ML estimates for known or invented materials

## YRh2 on O-terminated diamond(111)
ML-r2SCAN with HSE06 band edges results
remark: this method failed a lab check
p-type Schottky barrier height: 1.28 eV

## Y₂Au on top of c-BN(001)
ML-r2SCAN with HSE06 band edges results
remark: this method failed a lab check
p-type Schottky barrier height: 2.47 eV

## Ni₂In on top of Ge(100)
ML-r2SCAN with HSE06 band edges results
remark: this method failed a lab check
p-type Schottky barrier height: 0.07 eV

## PdSn3 on Si(001)
ML-r2SCAN with HSE06 band edges results
remark: this method failed a lab check
p-type Schottky barrier height: 0.50 eV